# Values estimated by a neural network (not calculations)

YIn$_{13}$Te$_{3}$F$_{14}$ [C2]; ML-r2SCAN; maximum phonon gap width Δω$_{max}$: 37 cm-1
Sc4AlAgGa2 [Amm2]; ML-r2SCAN; absorptive part of the interband relative permittivity at 1.5 eV: 23.4